Neither calculated nor measured, every value below is a machine-learned model's estimate of what the named method would find. Some random noise has been added.

Note that the surrogate r2SCAN segregation energy for the Pt_i defect in the interfacial region of V (bcc)/Ge(001) (remark: an idealized interface) is -3.35 eV.
With the surrogate r2SCAN functional, the segregation energy for In substituting for Si at the amorphous Al0.7Ca0.3O1.35/SiGe3(001) interface (remark: an idealized interface; a learned potential made the glass) works out to -0.7 eV.
With the surrogate r2SCAN functional, the segregation energy (dopant energy at the best interface site minus that inside the semiconductor) for a single Ag interstitial at the junction of Hf5Ge3 and Si(001) (remark: an idealized interface) works out to -2.1 eV.
With the surrogate HSE06 functional, the association energy (energy released on pairing, with all species neutral) for the first-neighbour pair formed by Cl at an interstitial site and the Hf-on-Zr substitution in monoclinic ZrO2 works out to 0.8 eV.
